Estimated by a model fitted to DFT

{"compound": "silicon", "system": "Sb_Si-Mn_i pair", "method": "surrogate HSE06", "reaction energy gain for Sb_Si(+1) + Mn_i(+1) → Sb_Si–Mn_i(+2) [eV]": -0.22}
{"compound": "crystalline InGaZnO4, with Ga and Zn ordered in rows", "system": "Al_Zn-Zn_O pair", "method": "ML-estimated HSE06", "remark": "shallow levels aren't counted", "location of ε(+3/+1) above the valence band edge [eV]": 1.63}
{"compound": "wurtzite GaN", "space_group": "P63mc", "system": "vacancy on the N sublattice immediately neighbouring the Ga_i defect", "method": "surrogate HSE06", "binding energy for all-neutral constituents [eV]": 3.39}
{"compound": "ZnO", "space_group": "P63mc", "system": "interstitial Sn [0], wurtzite", "method": "surrogate r2SCAN", "diffusion barrier [eV]": 0.89}
{"compound": "Hf0.5Zr0.5O2 in hafnia's polar orthorhombic form, with Hf and Zr in alternate (001) planes", "system": "substitutional Ca on the Zr sublattice next to Sc in place of one Hf atom", "method": "estimated HSE06", "energy released by the reaction Ca_Zr(0) + Sc_Hf(+1) → Ca_Zr–Sc_Hf(+1) [eV]": 0.96}
{"compound": "bixbyite In2O3", "system": "Ba_In-V_In pair in charge state -4", "method": "ML-estimated r2SCAN", "diffusion barrier [eV]": 2.44}
{"compound": "HfO2", "space_group": "P21/c", "system": "interstitial palladium diffusion, monoclinic, charge +2", "method": "ML-predicted HSE06", "long-range migration barrier [eV]": 3.74}
{"compound": "4H-SiC", "system": "defect pair of C-site Na and Si-site vanadium", "method": "ML-HSE06 hybrid DFT", "complex binding energy ((Na(C)–vanadium(Si))[2+] formed from Na(C)[+] + vanadium(Si)[+], energy cost of separating the pair) [eV]": 1.48}
{"compound": "alpha-SnO", "space_group": "P4/nmm", "system": "Ga at a site normally held by Sn as a nearest neighbour of a single C interstitial", "method": "estimated HSE06", "defect-pair binding energy for Ga_Sn(-1) + C_i(+2) → Ga_Sn–C_i(+1) [eV]": 1.22}
{"compound": "In0.5Ga0.5As, with In and Ga in alternate (001) planes (the real alloy is mostly random)", "system": "B on In's site next to Be on In's site", "method": "ML-estimated HSE06", "binding energy at E_F = mid-gap [eV]": -0.2}
{"compound": "YOF", "space_group": "R-3m", "system": "Sn on interstitial sites carrying total charge +4, rhombohedral", "method": "ML-predicted r2SCAN", "rate-limiting migration barrier [eV]": 2.63}
{"compound": "2H-MoS2", "system": "complex of Si at a Mo site and Si on the S site", "method": "surrogate HSE06", "binding energy (positive if they attract) (Fermi level at mid-gap) [eV]": 1.09}
{"compound": "monoclinic Ga2O3", "system": "nearest-neighbour pair of a single P atom replacing O and the H_i defect", "method": "estimated HSE06", "remark": "shallow levels aren't counted", "energy of the +4/+2 transition above the valence band top [eV]": 1.51}
{"compound": "α-Al2O3", "space_group": "R-3c", "system": "iron replacing an aluminum atom next to substitutional oxygen on the aluminum sublattice", "method": "surrogate HSE06", "remark": "shallow levels aren't counted", "position of the 0/-1 level above the VBM [eV]": 3.75}
{"compound": "Al", "system": "Lu_Al bound to a nearest-neighbour Al vacancy, fcc", "method": "ML-predicted r2SCAN", "migration barrier [eV]": 1.27}
{"compound": "α-quartz SiO2", "system": "Sr substituting for Si next to a K atom at an interstitial site", "method": "surrogate HSE06", "binding energy evaluated at the conduction band's bottom [eV]": 0.31}